Surrogate-model predictions

Q: What does estimated hybrid DFT (HSE06) give for a defect pair of an interstitial Mn atom and Ta substituting for Hf (Mn_i–Ta_Hf) in HfZrO4 (HZO) (space group Pc, No. 7) (long-range-ordered alloy)?
A: The binding energy (positive if they attract) (Ta_Hf(0) + Mn_i(-1) → Ta_Hf–Mn_i(-1)) is 0.66 eV.

Q: What does ML-predicted hybrid DFT (HSE06) give for a defect pair of an interstitial F atom and P substituting for Si (F_i–P_Si) in hafnon (hafnium silicate) (remark: shallow levels aren't counted)?
A: The transition level above valence band (-2/-4) is 6.86 eV.

Q: What does ML-estimated DFT (r2SCAN) give for Ni interstitial migration in SiGe (space group F-43m, No. 216) (ordered zinc-blende, charge state +2)?
A: The migration barrier is 0.59 eV.

Q: What does surrogate hybrid DFT (HSE06) give for a defect pair of Zn substituting for Al and P substituting for Al (ZnAl–PAl) in AlN (aluminum nitride)?
A: The binding energy (positive if they attract) (P_Al(+2) + Zn_Al(-1) → P_Al–Zn_Al(+1)) is 1.22 eV.

Task: estimate the ML-predicted hybrid DFT (HSE06) result for a defect pair of Na substituting for Cu and La substituting for Cu (NaCu–LaCu) in cuprite cuprous oxide (remark: shallow levels aren't counted).
Answer: transition level above valence band (+2/+1) 1.34 eV

Q: What does ML-hybrid DFT (HSE06) give for a defect pair of Lu substituting for Ga and Be substituting for Ga (LuGa–BeGa) in β-gallium oxide (space group C2/m, No. 12) (remark: shallow levels aren't counted)?
A: The transition level above valence band (0/-1) is 1.23 eV.

Task: estimate the ML-hybrid DFT (HSE06) result for O interstitial migration in SiC (silicon carbide) (space group F-43m, No. 216) (3C, charge state -2).
Answer: migration barrier 3.1 eV

Task: estimate the ML-predicted hybrid DFT (HSE06) result for La on In's site next to interstitial vanadium (V, which isn't a vacancy) in zinc-blende InP (space group F-43m).
Answer: binding energy (positive if they attract) (Fermi level at the valence band's top) 0.2 eV

Q: What does ML-predicted hybrid DFT (HSE06) give for a defect pair of an interstitial Be atom and an interstitial Be atom (Be_i–Be_i) in GaN (gallium nitride)?
A: The binding energy (positive if they attract) (Be_i(+2) + Be_i(+2) + 2 e⁻ → Be_i–Be_i(+2)) is -0.2 eV.

Task: estimate the ML-estimated hybrid DFT (HSE06) result for a defect pair of In substituting for Ti and In substituting for Sr (InTi–InSr) in tetragonal strontium titanate (space group I4/mcm, No. 140).
Answer: binding energy (positive if they attract) (between neutral defects) 3.07 eV

Q: What does estimated hybrid DFT (HSE06) give for a defect pair of Sn substituting for Al and C substituting for O (SnAl–CO) in α-alumina (space group R-3c, No. 167)?
A: The binding energy (positive if they attract) (C_O(0) + Sn_Al(+1) → C_O–Sn_Al(+1)) is 0.84 eV.

Q: What does ML-predicted DFT (r2SCAN) give for Ru migration by the interstitial mechanism in BN (space group P63/mmc) (hexagonal, charge +3)?
A: The migration barrier is 0.85 eV.

Q: What does surrogate hybrid DFT (HSE06) give for a defect pair of Ga substituting for In and Fe substituting for In (GaIn–FeIn) in bixbyite indium oxide (space group Ia-3, No. 206)?
A: The binding energy (positive if they attract) (between neutral defects) is -0.02 eV.

Q: What does surrogate DFT (r2SCAN) give for He interstitial migration in CdTe (cadmium telluride) (charge state 0)?
A: The migration barrier is 0.55 eV.

Q: What does ML-estimated hybrid DFT (HSE06) give for a defect pair of Li substituting for Be and As substituting for O (LiBe–AsO) in alpha-beryllium oxide (remark: shallow levels aren't counted)?
A: The transition level below conduction band (0/-1) is 5.71 eV.

Task: estimate the ML-estimated DFT (r2SCAN) result for Nb migration by the vacancy mechanism in BAs (space group F-43m) (zinc-blende, on B's site, paired with a vacancy of B, charge -1).
Answer: migration barrier 3.75 eV